Surrogate-model predictions

| formula | functional | remark | result |
|---|---|---|---|
| Fd-3m ZrW2(110) on Pm-3m NbIr3(100) | ML-predicted r²SCAN+rVV10 | - | interface separation energy 5.55 J m-2 |
| Pnma ZrGe(001) on Fm-3m NiO(100) | ML-predicted r²SCAN+rVV10 | this method failed a lab check: work of separation | interface separation energy 1.24 J m-2 |
| Nb (110)–VSi₂ (0001) interface | ML-predicted r²SCAN+rVV10 | this method has passed no lab check, and failed one on pairs that react | work of interfacial separation per unit area 4.63 J m-2 |
| Pnma BaCeO3(010) on Pm-3m KZnF3(100) | ML-predicted r²SCAN+rVV10 | - | interface separation energy 1.13 J m-2 |
| Ti₃AlN (110) (Pm3̄m) grown on LaInO₃ (100) (Pnma) | ML-predicted r²SCAN+rVV10 | this method failed a lab check: work of separation | interface separation energy 3.65 J m-2 |
| Rh (110) (Fm3̄m) grown on RuAl (110) (Pm3̄m) | ML-predicted r²SCAN+rVV10 | - | interface separation energy 4.42 J m-2 |
| Sc₅Si₃ (0001) (P6₃/mcm) grown on CuS (0001) (P6₃/mmc) | ML-predicted r²SCAN+rVV10 | - | interface separation energy 3.92 J m-2 |
| NbTe₄ (100) (P4/mcc) grown on ThGe (100) (Fm3̄m) | ML-predicted r²SCAN+rVV10 | - | interface separation energy 1.02 J m-2 |